| formula | symmetry | functional | bulk modulus B [GPa] |
|---|---|---|---|
| Sn3C2O2 | R-3m | ML-r²SCAN | 80 |